Machine-learning estimates, not calculations

polar orthorhombic HfO2 in Pca21, substitutional Sn impurity at the Hf site neighboring a Hf vacancy defect | surrogate HSE06 (remark: shallow levels aren't counted) | transition level ε(4-/6-) measured from the VBM 5.18 eV